amorphous Hf$_{0.87}$Zn$_{0.08}$Zr$_{0.05}$O$_{0.245}$N$_{1.117}$ / ML-r²SCAN+rVV10 (remark: a learned potential made the glass) / mass density (ρ) 9.91 g/cm^3